Machine-learning estimates, not calculations

Compound; Symmetry; Case; Method; Remark; Result
rock-salt MgO; -; one Cu atom in an interstitial position directly beside an empty O lattice site; ML-HSE06; shallow levels aren't counted; E(+4/+3) − E_VBM 1.33 eV
4H-SiC; P63mc; complex of a H_C substitution and N on the C site; ML-predicted HSE06; shallow levels aren't counted; +2/+1 level, VBM-referenced 0.28 eV
m-HfO2; -; In-on-Hf substitution in the first coordination shell of an extra O atom between lattice sites; ML-predicted HSE06; -; pair binding energy at total charge +2 0.7 eV
θ-Al2O3; C2/m; substitutional Na on the Al site adjacent to one La atom in place of a host Al atom; ML-predicted HSE06; -; binding energy (positive if they attract) (between neutral defects) 0.79 eV
c-BN; -; nearest-neighbour pair of the As_N substitutional defect and Mg at a site normally held by B; estimated HSE06; -; binding energy at E_F = mid-gap -0.7 eV
alpha-quartz SiO2; P3221; nearest-neighbour pair of a single Li interstitial and C occupying one O site; ML-estimated HSE06; shallow levels aren't counted; location of ε(+3/+2) above the valence band edge 1.06 eV
rutile TiO2; P42/mnm; 1NN complex of the N-on-O substitution with Sn substituting for Ti; ML-predicted HSE06; -; binding energy (positive if they attract) (between neutral defects) -0.04 eV
ZnS; -; Zr interstitial carrying total charge +4, zinc-blende; surrogate r2SCAN; -; migration barrier 1.95 eV
monoclinic ZrO2; -; interstitial N atom next to F at an interstitial site; estimated HSE06; -; binding energy for all-neutral constituents 2.16 eV
wurtzite GaN; -; complex of arsenic on the nitrogen site and chlorine substituting for nitrogen; ML-HSE06; -; binding energy (positive if they attract) (between neutral defects) 0.15 eV
Hf0.5Zr0.5O2 in hafnia's polar orthorhombic form, with Hf and Zr in alternate (001) planes; -; B_Hf-Mn_i complex; surrogate HSE06; shallow levels aren't counted; (+2/+1) level measured from the valence band maximum 2.55 eV
zinc-blende ZnTe; -; Ga occupying one Zn site with the Li interstitial as its nearest neighbour; surrogate HSE06; -; binding energy (Fermi level at the valence band's top) -0.28 eV
C; Fd-3m; Pd occupying one C site next to the Si_C substitutional defect; ML-predicted HSE06; shallow levels aren't counted; transition level above valence band (+2/+1) 0.44 eV
zinc-blende GaAs; -; substitutional Mn on the Ga sublattice beside a Fe atom occupying a Ga site; surrogate HSE06; shallow levels aren't counted; energy of the 0/-1 transition below the conduction band bottom 1.05 eV
wurtzite AlN; -; Si at a site normally held by N directly beside Ca substituting for Al; surrogate HSE06; shallow levels aren't counted; ε(0/-1) measured down from the conduction band edge 2.78 eV
zinc-blende ZnSe; F-43m; Ti substituting for Zn next to substitutional Nb on the Zn site; ML-estimated HSE06; shallow levels aren't counted; E(+1/0) − E_VBM 1.9 eV
silicon; -; extra, interstitial silicon atom beside an extra, interstitial copper atom; ML-HSE06; -; binding energy (positive if they attract) (between neutral defects) 1.43 eV
germanium; -; In substituting for Ge directly beside one Al atom in place of a host Ge atom; estimated HSE06; -; binding energy of the -1 complex -0.27 eV
InGaZnO4; P2/m; P on In's site next to S on O's site, an ordered alloy; ML-estimated HSE06; -; energy released by the reaction P_In(0) + S_O(0) → P_In–S_O(0) 0.62 eV
A-type La2O3; -; Cu substituting for La next to substitutional Fe on the La sublattice; surrogate HSE06; -; binding energy for E_F pinned at the conduction band's bottom -0.43 eV
wurtzite BeO; P63mc; substitutional I on the O sublattice paired with Mg at a Be site; ML-HSE06; -; binding energy of the complex formed via I_O(-1) + Mg_Be(0) → I_O–Mg_Be(-1) 1.61 eV
bixbyite In2O3; Ia-3; Al_In substitution paired with interstitial C; ML-estimated HSE06; -; binding energy (positive if they attract) (between neutral defects) 0.72 eV